Formula	Functional	Remark	Work of separation [J/m²]
bilayer NiOCl2	ML-r2SCAN+rVV10	this method failed a lab check	0.217
TiCl3 bilayer (space group No. 151)	ML-r2SCAN+rVV10	this method failed a lab check	0.187